Calculated results with some random noise added

| compound | symmetry | system | method | remark | result |
|---|---|---|---|---|---|
| crystalline InGaZnO4, with Ga and Zn ordered in rows | - | complex of substitutional Li on the Zn site and Li at a site normally held by Zn at nearest-neighbour separation | approximate HSE06 | the host may rearrange around Li_Zn–Li_Zn(0) | binding energy for all-neutral constituents 0.37 eV |
| 4H-SiC | - | substitutional Ga on the Si sublattice paired with a F interstitial | approximate HSE06 | - | transition level above valence band (0/-2) 1.8 eV |
| o-HfO2 | Pca21 | nearest-neighbour pair of N on the O sublattice and Ti at a site normally held by Hf | approximate HSE06 | the host may rearrange around N_O–Ti_Hf(+5); the host may rearrange around N_O(+5); N_O(+5) may not be converged | binding energy for N_O(+5) + Ti_Hf(0) → N_O–Ti_Hf(+5) 1.5 eV |
| hafnon (HfSiO4) | - | P_Si-Ti_Hf pair | approximate HSE06 | - | binding energy associated with P_Si(-1) + Ti_Hf(-1) → P_Si–Ti_Hf(-2) -0.08 eV |
| zinc-blende GaAs | - | H_i interstitial beside a vacant Ga site | approximate HSE06 | v_Ga–H_i can rearrange into a lower defect; v_Ga can rearrange into a lower defect | binding energy (positive if they attract) (v_Ga(-2) + H_i(+1) → v_Ga–H_i(-1)) 2.26 eV |
| cubic BN | - | complex of C replacing a N atom and substitutional O on the N sublattice | approximate HSE06 | - | charge-conserving binding energy for C_N(-1) + O_N(+1) → C_N–O_N(0) 0.77 eV |
| sapphire (Al2O3) | - | Hf on Al's site next to Zr on Al's site | approximate HSE06 | some electrons of Hf_Al–Zr_Al(-3) may be the host's own | energy of the -2/-3 transition above the valence band top 7.54 eV |
| rhombohedral LaAlO3 | - | one Ca atom in place of a host La atom directly beside a single N atom replacing O | approximate HSE06 | Ca_La–N_O(+5) may not be converged | transition level below conduction band (+5/+4) 5.7 eV |
| silicon | - | Sb replacing a Si atom paired with Te on the Si site | approximate HSE06 | - | (+2/+1) level measured from the valence band maximum 0.56 eV |
| β-Si3N4 | - | complex of substitutional Hf on the Si site and Al occupying one Si site at nearest-neighbour separation | approximate HSE06 | - | ε(0/-1) above the valence band maximum 0.73 eV |
| wurtzite ZnO | P63mc | nearest-neighbour pair of the Na_Zn substitutional defect and a single Li atom replacing Zn | approximate HSE06 | a level of Li_Zn(0) may be missing; Li_Zn probably holds its hole too weakly here; a level of Na_Zn may be missing | fixed-charge binding energy for Li_Zn(0) + Na_Zn(-1) → Li_Zn–Na_Zn(-1) 0.22 eV |
| monoclinic ZrO2 | - | Mg_Zr substitution beside Cl in place of one O atom | approximate HSE06 | - | binding energy (positive if they attract) (Cl_O(0) + Mg_Zr(-2) → Cl_O–Mg_Zr(-2)) 1.09 eV |
| wurtzite AlN | P63mc | single Al vacancy and a single Zn atom replacing Al side by side | approximate HSE06 | Zn_Al–v_Al can rearrange into a lower defect; v_Al can rearrange into a lower defect | fixed-charge binding energy (q = -3) -0.48 eV |
| α-GaN | - | nearest-neighbor pair of an extra, interstitial Be atom and B in place of one Ga atom | approximate HSE06 | - | binding energy, neutral complex from neutral partners 2.03 eV |
| anatase TiO2 | - | interstitial Au atoms in the +3 charge state | approximate r2SCAN | - | rate-limiting migration barrier (in all three dimensions) 1.95 eV |
| rock-salt MgO | - | Ti substituting for Mg and a vacancy left by a missing O atom on neighbouring sites | approximate HSE06 | - | fixed-charge binding energy for Ti_Mg(+1) + v_O(+1) → Ti_Mg–v_O(+2) -0.55 eV |
| cubic Y2O3 | Ia-3 | 1NN complex of the Ge-on-Y substitution with Zr on the Y sublattice | approximate HSE06 | - | E(-1/-2) − E_VBM 5.63 eV |
| CuAu-I ordered InGaAs2 | P-4m2 | nearest-neighbor pair of a vacant Ga site and a S atom occupying an As site, an ordered alloy | approximate HSE06 | S_As–v_Ga(0) may not be converged; v_Ga can rearrange into a lower defect | binding energy (positive if they attract) (Fermi level at the valence band's top) 1.04 eV |
| InP | F-43m | substitutional Se on the P sublattice diffusing with a P vacancy [0], zinc-blende | approximate HSE06 | - | migration barrier (in all three dimensions) 2.57 eV |
| diamond-cubic Ge | - | C on Ge's site next to a vacancy of Ge | approximate HSE06 | - | Fermi-level-dependent binding energy at the valence band's top 0.31 eV |
| HfZrO4 | Pc | Al on Hf's site next to N on O's site, an ordered alloy | approximate HSE06 | the host may rearrange around Al_Hf–N_O(+6); Al_Hf–N_O(+6) may not be converged; Al_Hf–N_O(+4) has rearranged away from the named sites | ε(+6/+4) − E_V 1.06 eV |
| Y3Al5O12 | Ia-3d | Cu interstitial, q = +2, garnet, unpaired electrons: 1 | approximate HSE06 | - | migration barrier (along [1 -1 -1]) 0.84 eV |
| Sc2O3 | - | interstitially diffusing S, q = -2, bixbyite | approximate HSE06 | In r2SCAN a form with the displaced host atom further from the guest, or the host further rearranged, lies up to 1.1 eV below the lowest compact form | diffusion barrier (in all three dimensions) 1.67 eV |
| bulk 2H-WS2 | - | substitutional O on the S sublattice next to a H interstitial | approximate HSE06 | at or just beyond a band edge in HSE06 | location of ε(0/-1) above the valence band edge 1.65 eV |